All values below are estimates from a machine-learned model of what the named method would give, not calculations or measurements. Some random noise has been added.

The short answer is that the estimated HSE06 defect-pair binding energy for bulk hexagonal BN with substitutional Cl on the N site sitting right next to the F interstitial (remark: all defects neutral) is 5.6 eV.
This section concerns the nearest-neighbour pair of the P-on-Te substitution and the Re_Zn substitutional defect in ZnTe, whose pair binding energy (neutral charge states, negative if unbound) in estimated HSE06 is 2.4 eV.
What does estimated HSE06 give for the binding energy of Hf0.5Zr0.5O2 in hafnia's polar orthorhombic form, with Hf and Zr in alternate (001) planes containing In at a site normally held by Hf and a single Al interstitial as nearest neighbours (remark: all defects neutral)? about 5.62 eV.
Method: estimated HSE06; property: binding energy (cost of moving the two defects far apart, all species neutral); structure: a single Ta atom replacing Mo immediately neighbouring the Mg_Mo substitutional defect in monolayer MoSe2; value: 1.1 eV.
Estimated HSE06 defect-defect binding energy for the nearest-neighbour configuration of Bi substituting for O and Au at an interstitial site in rutile SnO2 (remark: all defects neutral): about 1.2 eV.
Next is the first-neighbour pair formed by substitutional B on the Mo site and the O adatom in monolayer MoSe2 (remark: all defects neutral), where estimated HSE06 puts the defect-pair binding energy at 1.8 eV.
If estimated HSE06 is used for a single Pd interstitial with Mn at an interstitial site as its nearest neighbour in CaF2 (Fm-3m), the resulting pair binding energy (neutral charge states, negative if unbound) is 1.54 eV.
With the estimated HSE06 functional, the defect-defect binding energy for a single Ni atom replacing Zr paired with a vacancy on the O sublattice at nearest-neighbour distance in ZrSiO4 (remark: all defects neutral) works out to 4.74 eV.
The entry for the 1NN complex of As on the O sublattice with Te occupying one O site in wurtzite BeO records the estimated HSE06 pair binding energy (energy of the isolated neutral defects minus that of the neutral pair) as 2.20 eV.
Estimated HSE06 puts the defect-pair binding energy (all species neutral, positive for attraction) for interstitial Zn immediately neighbouring Ru on the Ga sublattice in In0.5Ga0.5As, with In and Ga in alternate (001) planes (the real alloy is mostly random) at 0.9 eV.
Within the estimated HSE06 approximation, the defect-pair binding energy (all species neutral, positive for attraction) for the Ga vacancy as a nearest neighbour of one Sc atom in place of a host Ga atom in GaSb (F-43m) takes the value 0.5 eV.
Estimated binding energy (drop in energy from two distant neutral defects to one neutral pair) for monolayer MoTe2 containing one O atom in place of a host Mo atom and a single Bi atom replacing Te as nearest neighbours (estimated HSE06): 0.86 eV.
When Ag at an interstitial site directly beside a single La atom replacing Mg in MgO is treated with estimated HSE06, the binding energy (energy released when two neutral defects form a neutral pair) is 0.7 eV.
We report the estimated HSE06 pair binding energy for one Na atom in an interstitial position and the N interstitial in adjacent positions in the zinc-blende ZnS lattice (remark: all defects neutral) as 2.7 eV.
In the case of an empty O lattice site and a single Mn interstitial in adjacent positions in the bixbyite In2O3 lattice, the pairing energy (isolated neutral defects minus neutral pair, positive if bound) from estimated HSE06 is 0.76 eV.
Question: For Ru on the Ga sublattice immediately neighbouring an interstitial vanadium atom in InGaAs2 (P-4m2) (remark: all defects neutral), what is the pairwise binding energy in estimated HSE06? Answer: 1.9 eV.
Note that the estimated HSE06 defect binding energy (pair and separate parts all uncharged, positive means bound) for a pair of adjacent defects in Y2O3 (Ia-3) comprising an interstitial F atom and an interstitial Li atom is 4.4 eV.
Entry for the nearest-neighbour configuration of a single O vacancy and the Na_Ti substitutional defect in rutile TiO2: estimated HSE06 neutral complex binding energy = 5.04 eV.
